A fitted model's guesses for known or invented materials (not calculations):

ML-DFT (r2SCAN) run on Zr4Ru2In5 (P2/m) finished: ΔEf = -0.47 eV/atom
ML-DFT (r2SCAN) run on BaC2O2 (P2_1/c, No. 14) (remark: without LO-TO splitting) finished: highest phonon wavenumber at q = 0 (without LO–TO splitting) = 1805 cm⁻¹
ML-DFT (r2SCAN) run on amorphous Sb48Ge5Te47 (remark: a learned potential made the glass) finished: DC dielectric constant = 41.8
ML-r2SCAN+rVV10 with HSE06 band edges run on monolayer InSe on Rh(100) (remark: this method failed a lab check) finished: n-SBH = 0.70 eV
ML-hybrid DFT (HSE06) run on Ga3BiAs4Au2Se3 (Ibam) finished: predicted energy band gap = 0.51 eV
ML-DFT (r2SCAN) run on TiPd6Cu5 (Immm, No. 71) finished: intraband plasma frequency = 3.95 eV
ML-DFT (PBEsol) run on Sc3TaC4 (C2/m, No. 12), neutral v_C defect, C-rich conditions finished: energy of formation = 0.33 eV
ML-DFT (r2SCAN) run on TaCo3Ga2 (Fm-3m, No. 225) finished: intrinsic resistivity at 300 K = 25.6 μΩ cm